Properties predicted by machine learning for materials that may not exist

ML-r2SCAN run on TmGa2RhO6 (P21/m) (remark: 4f levels left out) finished: predicted band gap = 1.92 eV
ML-r2SCAN run on TiMnAl5Zn4Pt (Cm, #8) finished: predicted band gap = 0.00 eV
ML-r2SCAN run on Ca6Al6Zn2Ga4Ir3 (P222) finished: predicted band gap = 0.00 eV
ML-r2SCAN run on Cu2Co2O5 (Cm, #8) finished: predicted band gap = 0.18 eV
ML-r2SCAN+rVV10 run on Ag2NaCoS3 (P1) finished: predicted band gap = 0.19 eV
ML-r2SCANh run on Li8GdLu28Cr2GaO38 (Cmmm) finished: predicted band gap = 1.29 eV
ML-r2SCAN run on Zr2ZnN (P6_3/mmc, #194) finished: predicted band gap = 0.00 eV
ML-r2SCAN+rVV10 run on Rb2CdMgI6 (I-42m) finished: predicted band gap = 2.70 eV
ML-PBEsol run on Pd9Zn2Sb (P4/mmm) finished: predicted band gap = 0.00 eV
ML-r2SCAN+rVV10 run on AgAl5S8 (P-42m, #111) finished: predicted band gap = 2.29 eV
ML-r2SCAN run on CaRh6Si3As (P-6m2, #187) finished: predicted band gap = 0.00 eV
ML-r2SCAN run on Sr3Pd3In (Cmcm, #63) finished: predicted band gap = 0.00 eV
ML-r2SCAN+rVV10 run on KCdCl2F (P2_1/m, #11) finished: predicted band gap = 4.30 eV
ML-r2SCAN run on Sr3PdZn3 (C2/m, #12) finished: predicted band gap = 0.00 eV
ML-r2SCAN run on Sc3Ga6Fe9Ni16Pd2 (R-3m) finished: predicted band gap = 0.00 eV
ML-optB86b-vdW run on LiBC (P6_3/mmc, #194) finished: predicted band gap = 0.83 eV
ML-r2SCAN run on Y2Se6Ga (P-3m1, #164) finished: predicted band gap = 0.00 eV
ML-r2SCAN run on Ba12SrPd7 (R-3, #148) finished: predicted band gap = 0.00 eV
ML-vdW-DF-cx run on ScSbSe3 (Pnma) finished: predicted band gap = 0.94 eV
ML-r2SCAN+U run on CsFeP3O9 (P1) finished: predicted band gap = 3.45 eV
ML-r2SCAN+rVV10 run on IrI2Cl (C2/m, #12) finished: predicted band gap = 1.46 eV
ML-r2SCAN+rVV10 run on TlSbP2S6 (P21) finished: predicted band gap = 2.22 eV
ML-r2SCAN+rVV10 run on RbNb3MoSe4S4 (P31m) finished: predicted band gap = 0.16 eV
ML-r2SCAN+rVV10 run on Y2OsI2 (R-3m, #166) finished: predicted band gap = 0.47 eV